Estimates from a network trained on simulations for possibly hypothetical materials (not calculations)

According to ML-DFT-r2SCAN, CaNbGe (P4/nmm) has a shear sound velocity of 2.78 km s⁻¹. According to ML-DFT-r2SCAN, CdNi$_{3}$S$_{4}$ (No. 8) (at 300 K) has a lattice contribution to the thermal conductivity of 4.6 W/m·K. At the ML-DFT-r2SCAN level, Mg$_{3}$Be$_{5}$Cu$_{2}$S$_{10}$ (No. 62) shows a cell volume per atom of 16.9 A^3/atom. According to ML-r2SCAN shifted to the HSE06 gap, RbTlCeF$_{6}$ (No. 102) has a photovoltaic efficiency limit of a 0.5 μm film from direct optical transitions of 0.3 %. At the ML-DFT-r2SCAN level, Mg3BeCuAs (P3) shows a crystal binding energy relative to isolated atoms of 2.85 eV atom⁻¹. According to ML-DFT-r2SCAN, ZnNi$_{6}$Si$_{4}$ (No. 187) has a figure of merit ρλ along the optimal transport axis of 12.3 ×10⁻¹⁶ Ω m². According to ML-r2SCAN+rVV10, Im-3m Na(100) on Pnma TiSi(110) has a contact potential difference Φ(Na) − Φ(TiSi) of -1.48 eV. At the ML-DFT-r2SCAN level, TaNi$_{8}$MoPd$_{2}$ (No. 12) shows a product of electrical resistivity ρ and carrier mean free path λ of 15.5 ×10⁻¹⁶ Ω m².